Values estimated by a neural network for possibly hypothetical materials (not first-principles results)

- RbNiF4·H2O (#15): ML-r²SCAN+U and HSE06 electronic permittivity 2.14
- K2FeSi4O10F (I4/m): ML-r²SCAN electronic permittivity 2.51